# Approximate values from a learned model for materials that may not exist (not simulated directly)

compound; symmetry; theory; estimated band gap [eV]
C₇H₁₉CoN₁₂; No. 2; ML-r2SCAN meta-GGA; 2.58
Ag₄Au₂Fe₂Ni; No. 12; ML-r2SCAN meta-GGA; 0.00